A fitted model's guesses for real and hypothetical materials

Task: estimate the ML-r²SCAN+rVV10 result for Ba5Hf4S13 (I4/mmm).
Answer: mn* parallel to the (001) plane 0.20 m0

Task: estimate the ML-r²SCAN+rVV10 result for Fr2TaSCl5 (I4mm).
Answer: mn* parallel to the (001) plane 1.7 m0